- CuBeTlPN₄ [Pna2₁]: ML-DFT-r2SCAN ε_∞ (r2SCAN) 7.60
- Pb2CrTaO6 [Fm-3m]: ML-r2SCAN+U and HSE06 ε_∞ 6.07
- BaCdS2 [Pmc21]: ML-r2SCANh ε_∞ 5.09
- SrAlBO₄ [Cm]: ML-DFT-HSE06 ε_∞ 2.70
- CsRbNa₂S₂ [P4mm]: ML-r2SCAN+rVV10 and PBEsol+U ε_∞ 3.74
- ScNbO4 [Pnc2]: ML-DFT-HSE06 ε_∞ 4.59
- CaMnSbF [P4/nmm]: ML-DFT-HSE06 ε_∞ 7.56
- Sr₂LaInN₂O₁₀ [P2₁/m]: ML-DFT-r2SCAN ε_∞ 3.21
- Sm3AlO6 [P-1]: ML-HSE06, on the structure from r2SCANh electronic contribution to the relative permittivity at the HSE06 level 3.58
- Sr4Be2GeSi3O14 [Cm]: ML-DFT-r2SCAN ε_∞ (r2SCAN) 2.84
- K3Ag2HgF13 [I4/mmm]: ML-DFT-HSE06 ε_∞ 2.71
- ThGe₂O₆ [Pbcn]: ML-DFT-HSE06 ε_∞ 4.00
- CaMgO₂ [P4/mmm]: ML-r2SCAN and HSE06 ε_∞ 3.30
- Y3AgSiS7 [P63]: ML-r2SCAN and r2SCAN+rVV10 ε_∞ 6.77
- CaScAlO₅ [Cc]: ML-DFT-r2SCAN ε_∞ (r2SCAN) 3.39
- Pb3SnTe4 [P4/mmm]: ML-DFT-r2SCAN ε_∞ 27.4
- Nb₂VO₅ [Cc]: ML-r2SCAN+U and HSE06 ε_∞ 8.3
- CsLaIn₄I₈ [P1]: ML-DFT-r2SCAN ε_∞ (r2SCAN) 5.34
- Sr₂ZrSe₃S [Pbam]: ML-DFT-r2SCAN ε_∞ (r2SCAN) 6.87
- LiSnGaS₄ [I4̄]: ML-DFT-r2SCAN ε_∞ (r2SCAN) 4.94
- K₉BiP₄S₁₆ [P2₁2₁2]: ML-DFT-HSE06 ε_∞ 3.75
- BaGaO(BO₃) [Pccn]: ML-DFT-r2SCAN ε_∞ 2.88
- Tl2NiAsF6 [P-3m1]: ML-r2SCAN+U and HSE06 ε_∞ 3.17